Rough figures, taken from calculations and perturbed at random.

At the approximate r2SCAN with HSE06 band edges level, the electron barrier for the MoSi2/AlGaAs2(001) interface (remark: this method failed a lab check: a barrier's change between two contacts on one III–V crystal; this method failed a lab check: a barrier's change between two nitrides or other such compounds on Si or Ge) is about 0.9 eV.
If you need the electron barrier for PtGe2 on ZnO(10-10) (remark: this method failed its lab check), approximate r2SCAN with HSE06 band edges gives 0.26 eV.
The electron barrier for the ZrNi/AlGaN2(000-1) interface (remark: this method failed its lab check), according to approximate r2SCAN with HSE06 band edges, is about 1.39 eV.
Note that the approximate r2SCAN+rVV10 with HSE06 band edges electron barrier for P4/mcc TaTe4(110) on Fm-3m Mg2Sn(110) (remark: this method failed a lab check: a barrier's change between two metals on one substrate) is -0.3 eV.
The approximate r2SCAN+rVV10 with HSE06 band edges number for the electron barrier of monolayer MoS2 on Ti(0001) (remark: this method failed a lab check: a barrier's change between two contacts, against spectra) is 0.69 eV.
For Ir(111) in contact with LaGaO3(100) (orthorhombic perovskite structure), the electron barrier expected from approximate r2SCAN+rVV10 with HSE06 band edges is about 2.07 eV.
In this work, the electron barrier for the Sn/AlP(001) interface (remark: this method failed a lab check: a barrier's change between two contacts on one III–V crystal; this method failed a lab check: a barrier's change between two nitrides or other such compounds on Si or Ge) at the approximate r2SCAN with HSE06 band edges level is about 0.33 eV.
According to approximate r2SCAN with hybrid band edges, the electron barrier for the interface between a-Ba0.9La0.1O1.05 and GaN (remark: a learned potential made the glass; this method failed a lab check: barrier for electrons) equals about 0.7 eV.
Note on monoclinic ZrO2(110) with a hexagonal BaAg5(10-10) overlayer (remark: this method failed a lab check: a barrier's change between two metals on one substrate): electron barrier with approximate r2SCAN+rVV10 with HSE06 band edges is about 1.21 eV.
Here the electron barrier for the TiCr2/SiGe(001) interface (remark: this method failed its lab check) is given by approximate r2SCAN with HSE06 band edges as 0.7 eV.
Evaluating the electron barrier for orthorhombic MgB4(100) with a fcc Au(111) overlayer (remark: this method failed a lab check: a barrier's change between two metals on one substrate) with approximate r2SCAN+rVV10 with HSE06 band edges gives 1.40 eV.
Approximate r2SCAN with HSE06 band edges | the Os/CdSe(000-1) interface (remark: this method failed a lab check: a barrier's change between two contacts on one III–V crystal; this method failed a lab check: a barrier's change between two nitrides or other such compounds on Si or Ge) | electron barrier | 0.10 eV
Here the electron barrier for Tb on BAs(001) (remark: this method failed a lab check: a barrier's change between two contacts on one III–V crystal; this method failed a lab check: a barrier's change between two nitrides or other such compounds on Si or Ge; 4f levels left out) is given by approximate r2SCAN with HSE06 band edges as 0.96 eV.
Turning to the Hf5Sn3/AlSb(001) interface (remark: this method failed its lab check), the approximate r2SCAN with HSE06 band edges electron barrier amounts to 0.60 eV.
Within the approximate r2SCAN+rVV10 with HSE06 band edges approximation, the electron barrier for rhombohedral SmSI(0001) with a cubic Co2MnSi(111) overlayer (remark: this method failed a lab check: a barrier's change between two metals on one substrate; 4f levels left out) takes the value 1.21 eV.
